A fitted model's guesses

According to ML-r2SCAN+rVV10 with HSE06 band edges, the orthorhombic NiGe(101)/cubic Mg<sub>3</sub>P<sub>2</sub>(110) interface (remark: this method failed a lab check) has an n-type SBH of 0.54 eV.

At the ML-r2SCAN+rVV10 with HSE06 band edges level, the hexagonal Nb<sub>3</sub>Se<sub>4</sub>(10-10)/tetragonal PbTiO<sub>3</sub>(210) interface (remark: this method failed a lab check) shows an n-type SBH of 0.47 eV.

At the ML-r2SCAN+rVV10 with HSE06 band edges level, Fm-3m Au(111) on Fd-3m MgIn2S4(100) (remark: this method failed a lab check) shows an n-type SBH of 0.47 eV.

At the ML-r2SCAN+rVV10 with HSE06 band edges level, the tetragonal TiAl<sub>3</sub>(001)/cubic GaAs(111)B interface (remark: this method failed a lab check) shows an n-type SBH of 0.95 eV.

According to ML-r2SCAN+rVV10 with HSE06 band edges, the tetragonal NbGa<sub>3</sub>(101)/trigonal La<sub>2</sub>O<sub>3</sub>(0001) interface (remark: this method failed a lab check) has an n-type SBH of 1.78 eV.

At the ML-r2SCAN+rVV10 with HSE06 band edges level, Pnma PtSi(101) on Aea2 Si2CN4(100) (remark: this method failed a lab check) shows an n-type SBH of 3.54 eV.

At the ML-r2SCAN+rVV10 with HSE06 band edges level, the orthorhombic PtSi(011)/rhombohedral Ba<sub>3</sub>P<sub>2</sub>O<sub>8</sub>(0001) interface (remark: this method failed a lab check) shows an n-type SBH of 3.43 eV.

According to ML-r2SCAN+rVV10 with HSE06 band edges, the cubic Cu(110)/tetragonal AgGaS<sub>2</sub>(110) interface (remark: this method failed a lab check) has an n-type SBH of 0.81 eV.

At the ML-r2SCAN+rVV10 with HSE06 band edges level, the tetragonal NbRu(111)/tetragonal CaHI(001) interface (remark: this method failed a lab check) shows an n-type SBH of 0.66 eV.

According to ML-r2SCAN+rVV10 with HSE06 band edges, the tetragonal Ir<sub>3</sub>Si(101)/orthorhombic AlGaN<sub>2</sub>(010) [wurtzite (10-10)] interface (remark: this method failed a lab check) has an n-type SBH of 2.23 eV.

At the ML-r2SCAN+rVV10 with HSE06 band edges level, the orthorhombic NiGe(001)/hexagonal MoTe<sub>2</sub>(0001) interface (remark: this method failed a lab check) shows an n-type SBH of 0.34 eV.

According to ML-r2SCAN+rVV10 with HSE06 band edges, the cubic TiC(100)/cubic La<sub>2</sub>Zr<sub>2</sub>O<sub>7</sub>(110) interface (remark: this method failed a lab check) has an n-type SBH of 2.37 eV.

According to ML-r2SCAN+rVV10 with HSE06 band edges, the tetragonal Zr<sub>3</sub>Te(110)/orthorhombic Bi<sub>2</sub>TeO<sub>6</sub>(010) interface (remark: this method failed a lab check) has an n-type SBH of 0.17 eV.

At the ML-r2SCAN+rVV10 with HSE06 band edges level, the orthorhombic TaNi<sub>3</sub>(100)/ZrO<sub>2</sub>(110) (P4<sub>2</sub>/mnm) interface, coincidence cell 2 (remark: this method failed a lab check) shows an n-type SBH of 1.27 eV.

According to ML-r2SCAN+rVV10 with HSE06 band edges, the tetragonal TiH<sub>2</sub>(101)/cubic CdO(100) interface (remark: this method failed a lab check) has an n-type SBH of -1.06 eV.

According to ML-r2SCAN+rVV10 with HSE06 band edges, the tetragonal Pt<sub>2</sub>Si(101)/tetragonal GdVO<sub>4</sub>(100) interface (remark: this method failed a lab check; 4f levels left out) has an n-type SBH of 0.68 eV.